ML-r²SCAN gives AuPt3Rh4 [R-3m] a plasma frequency of 6.36 eV.